Properties predicted by machine learning for known or invented materials:

At the ML-r2SCAN level, Y6AlTe5 (C2/m) shows a resistivity ρ at 300 K of 31.7 μΩ cm.
According to ML-r2SCAN, SmNiFe$_{2}$ (Cmcm) has a resistivity ρ at 300 K of 42.0 μΩ cm.
At the ML-r2SCAN level, Yb$_{8}$Si$_{3}$Sn (P-6m2) shows a resistivity ρ at 300 K of 65 μΩ cm.
At the ML-PBEsol + spin-orbit coupling level, KCa$_{5}$Al$_{2}$NiAu$_{2}$ (P4/nmm) shows a resistivity ρ at 300 K of 34.1 μΩ cm.